Estimates for ideal, clean interfaces

{"compound": "cubic Al (100) on top of orthorhombic FeB (210)", "method": "ML-estimated r2SCAN+rVV10", "work of separation [J/m²]": 2.99}